crystal & space group & method & result \\
\hline
In3La & P2/m, #10 & ML-r2SCAN & interband ε_2 at 1.25 eV 46 \\
Fm-3m CaO(100) on F-43m AlSb(110) & - & ML-r2SCAN+rVV10 & interface dipole barrier -2.7 eV \\
CaCr8Te8Pb7O48 & Pnma, #62 & ML-r2SCAN shifted to the HSE06 gap & refractive index for 589 nm light polarised parallel to the c-axis 2.2 \\
BaMnBe2(BO3)2F2 & P-3 & ML-r2SCAN & first-moment Debye temperature 990 K \\